Neural-network predictions for real and hypothetical materials (not calculations).

compound, symmetry, case, theory, ionization potential [eV]
AsAu2S2Sb(1 1 0) surface, #14, -, ML-DFT-r2SCAN, 5.46
F6Mg4O2(1 1 -3) surface, #14, -, ML-r2SCAN+rVV10, 6.26
Ba2La2O5, P-3m1, (0001) surface, ML-r2SCAN+rVV10, 5.19
Sb3Te6Y(1 0 0) surface, #14, -, ML-DFT-r2SCAN, 5.11
CuMg2TaTe4(1 0 0) surface, #111, -, ML-r2SCAN+rVV10, 4.59
Na2O4TiZn(0 1 0) surface, #15, -, ML-r2SCAN+U, 4.87
Al3Au3O12Y2(1 1 0) surface, #230, -, ML-DFT-r2SCAN, 5.82
CaGaHSn(11-20) surface, #156, -, ML-r2SCAN+rVV10, 4.25